Every entry in this file is a machine-learned estimate of what the listed functional would return, not a calculated or measured result. Some random noise has been added.

For the complex formed by a Te-for-O substitution and a H-for-O substitution in ZrSiO4 (I41/amd, tetragonal), we find the ML-predicted HSE06 binding energy E_b (neutral defects, positive means attraction) to be about 0.4 eV.
ML-predicted HSE06 | a substitutional Si impurity at the O site paired with Li at an interstitial site in rutile SnO2 | complex binding energy for neutral defects (positive if bound) | -0.31 eV
With the ML-predicted HSE06 functional, the E_b (neutral defects, > 0 is attractive) for the (N_C + Znᵢ) complex in 4H-SiC (P6₃mc) works out to about 1.9 eV.
Within ML-predicted HSE06, the binding energy (positive if they attract) (between neutral defects) for Bi on Al's site next to interstitial Fe in zinc-blende AlAs comes to about 1.0 eV.
The ML-predicted HSE06 result for the pair binding energy (energy cost of separating the pair) for neutral pair from neutral constituents of a nearest-neighbor N_C–Sb_C pair in 3C-silicon carbide is 1.4 eV.
The ML-predicted HSE06 pair binding energy (neutral pair from neutral constituents, positive means attraction) for a sulfur–iron defect pair (S(O)–Fe(i)) in zircon-type hafnium(IV) silicate is 0.4 eV.
The value we adopt for the ML-predicted HSE06 binding energy (positive if they attract) (between neutral defects) of a complex of substitutional nickel on the indium site and substitutional chlorine on the phosphorus site in ZB indium phosphide is 1.2 eV.
The binding energy (positive if they attract) (between neutral defects) obtained with ML-predicted HSE06 for Mo on Zn's site next to P on Se's site in zinc-blende ZnSe (F-43m) is 2.49 eV.
The complex binding energy (neutral pair from neutral constituents, positive if bound) obtained with ML-predicted HSE06 for C on S's site next to interstitial Au in zinc-blende ZnS (F-43m) is 2.5 eV.
Modelling an As–Ti defect pair (As<sub>O</sub>–Ti<sub>i</sub>) in bixbyite diindium trioxide with ML-predicted HSE06, one finds that the complex binding energy (> 0 is attractive) for neutral defects is about 2.09 eV.
The ML-predicted HSE06 functional places the binding energy (positive if they attract) (between neutral defects) for a vacant B site adjacent to the O interstitial (Va_{B}–O_{i}) in cubic boron arsenide at about 2.17 eV.
Note that the ML-predicted HSE06 E_bind (neutral defects, positive means attraction) for P on O's site next to Ru on Cu's site in Cu2O (Pn-3m) is 1.39 eV.
For a system consisting of an O–Ni defect pair (O$_{i}$–Ni$_{i}$) in θ-Al$_{2}$O$_{3}$, the ML-predicted HSE06 binding energy (energy cost of separating the pair) for neutral pair from neutral constituents is 3.7 eV.
ML-predicted HSE06 predicts the binding energy (positive if they attract) (between neutral defects) for Ba on B's site next to Sn on B's site in cubic BAs (F-43m) to be about 1.65 eV.
For a system consisting of As$_\text{O}$-Ni$_\text{Y}$ in cubic Y$_{2}$O$_{3}$, the ML-predicted HSE06 association energy (positive if bound) for neutral pair from neutral constituents is 2.9 eV.
The ML-predicted HSE06 number for the pairing energy (> 0 is attractive) for neutral defects of As on O's site next to interstitial vanadium in α-Al2O3 (R-3c) is 5.4 eV.
For an added O atom on top of the layer as a nearest neighbour of the N adatom in 1L MoSe₂, we find the ML-predicted HSE06 binding energy (drop in energy from two distant neutral defects to one neutral pair) to be about 1.8 eV.
